Machine-learning estimates, not calculations

ML-estimated r2SCAN+rVV10 run on TiB2(0001) [P6/mmm] deposited on TiTc(100) [Pm-3m] finished: work of separation = 5.7 J/m²
ML-estimated r2SCAN+rVV10 run on P63/mmc Ti2GaC(0001) on I4/mmm ZrH2(101) finished: work of separation = 3.1 J/m²